{"formula": "film of MgCl2 (0001) on CaIn2P2 (0001)", "xc": "ML-r²SCAN+rVV10", "shortest interatomic distance across the interface [Å]": 3.39}